Machine-learning estimates, not calculations

compound  symmetry  system  theory  remark  result
4H-SiC  P63mc  Ga_Si-Cu_i complex  estimated HSE06  -  defect-pair binding energy for Ga_Si(-1) + Cu_i(+1) → Ga_Si–Cu_i(0) 0.8 eV
baddeleyite-type HfO2  -  Cd_Hf-O_i complex  ML-estimated HSE06  -  defect-pair binding energy for Cd_Hf(0) + O_i(+1) → Cd_Hf–O_i(+1) 1.17 eV
wurtzite AlN  P63mc  interstitial Cl atom paired with substitutional O on the N site at nearest-neighbour distance  estimated HSE06  -  binding energy (positive if they attract) (Fermi level at the valence band's top) -0.46 eV
θ-Al2O3  -  Cd_Al-Te_O pair  estimated HSE06  shallow levels aren't counted  thermodynamic charge transition level (+1/0) from the valence band 2.08 eV
monoclinic ZrO2  -  C on O's site next to interstitial O  surrogate HSE06  shallow levels aren't counted  +4/+2 ionization level above the VBM 2.6 eV
rhombohedral LaAlO3  R-3c  Hf substituting for Al beside Cd on the La site  ML-estimated HSE06  -  binding energy (positive if they attract) (between neutral defects) 5.2 eV
α-quartz SiO2  P3221  complex of a vacancy on the silicon site and a K_i interstitial  estimated HSE06  -  Fermi-level-dependent binding energy at the valence band's top 1.13 eV
wurtzite GaN  -  Ga atom at an interstitial site beside a Ga atom at an interstitial site  surrogate HSE06  -  pair binding energy at total charge 0 1.37 eV
rutile GeO2  -  As_Ge substitutional defect paired with Ag on the Ge sublattice at nearest-neighbour distance  surrogate HSE06  -  binding energy with the Fermi level at the conduction band's bottom 1.12 eV
2H-MoS2  -  Sc at a site normally held by Mo as a nearest neighbour of O at a site normally held by S  estimated HSE06  -  fixed-charge binding energy (q = -2) 0.5 eV
cubic BN  -  Fe on B's site next to Li on B's site  surrogate HSE06  -  binding energy (positive if they attract) (Fe_B(0) + Li_B(-2) → Fe_B–Li_B(-2)) 0.38 eV
silicon  -  V_Si-Co_i pair  estimated HSE06  shallow levels aren't counted  +1/0 ionization level above the VBM 0.13 eV
germanium  -  complex of Sn at a Ge site and a K atom at an interstitial site  estimated HSE06  -  binding energy (positive if they attract) (between neutral defects) 0.06 eV
HfZrO4  Pc  nearest-neighbor pair of a Li_i interstitial and a Ga_O substitution, an ordered alloy  surrogate HSE06  -  charge-neutral pair binding energy 2.72 eV
β-Ga2O3  -  interstitial Li paired with a Na atom at an interstitial site  ML-estimated HSE06  -  stabilization energy of the pair in Li_i(+1) + Na_i(+1) → Li_i–Na_i(+2) -0.19 eV
zinc-blende AlAs  -  diffusing Ge interstitials in charge state 0  estimated r2SCAN  -  hopping barrier for long-range diffusion 0.78 eV
ZnO  P63mc  interstitial Ar atom carrying total charge 0, wurtzite  ML-estimated HSE06  -  rate-limiting migration barrier 0.78 eV
beta-Si3N4  P63/m  Zr substituting for Si immediately neighbouring the P-on-Si substitution  ML-HSE06  shallow levels aren't counted  transition level above valence band (-1/-2) 4.73 eV
zinc-blende InP  -  complex of C on the In site and a Te_P substitution  estimated HSE06  -  complex binding energy, C_In(+1) + Te_P(+1) → C_In–Te_P(+2) 0.06 eV
InGaZnO4  P2/m  K on In's site next to interstitial Be, an ordered alloy  ML-estimated HSE06  -  binding energy (positive if they attract) (between neutral defects) 6.17 eV
bixbyite In2O3  Ia-3  complex of a Hf atom occupying an In site and a vacancy on the O site  ML-HSE06  -  binding energy (positive if they attract) (Hf_In(+1) + v_O(+2) → Hf_In–v_O(+3)) -0.94 eV
hcp Co  -  O on Co moving with a neighbouring V_Co  ML-estimated r2SCAN  -  migration barrier 0.77 eV
ZnTe  F-43m  complex of Cl on the Te site and Sb replacing a Zn atom  ML-predicted HSE06  -  binding energy for E_F pinned at mid-gap 0.71 eV